Estimates from a network trained on simulations for materials that may not exist:

Ni₂In contact on InGaP₂(001) by ML-r2SCAN -> specific interfacial energy 0.0 J/m2
Hf₅Si₃ contact on 4H-SiC(0001̄) by ML-r2SCAN -> specific interfacial energy 1.8 J/m2
ScSn₂ contact on InGaP₂(110) by ML-r2SCAN -> specific interfacial energy 0.0 J/m2
Ti₂Pd₃ contact on AlAs(001) by ML-r2SCAN -> specific interfacial energy 0.5 J/m2
LaSi contact on diamond(001) by ML-r2SCAN -> specific interfacial energy 3.6 J/m2
NbO contact on Si(001), with Te segregation by ML-r2SCAN -> specific interfacial energy 0.0 J/m2
Ta3B4 on InGaP2(001) by ML-r2SCAN -> specific interfacial energy 1.3 J/m2
Cr₃Ge contact on 4H-SiC(0001̄) by ML-r2SCAN -> specific interfacial energy 2.5 J/m2
V2C on 3C-SiC(110) by ML-r2SCAN -> specific interfacial energy 2.7 J/m2
ZrOs contact on Si(001), with Ga segregation by ML-r2SCAN -> specific interfacial energy 0.7 J/m2
Y₃Ge₅ contact on 3C-SiC(001) by ML-r2SCAN -> specific interfacial energy 1.7 J/m2
Ru contact on ZnSe(001) by ML-r2SCAN -> specific interfacial energy 1.9 J/m2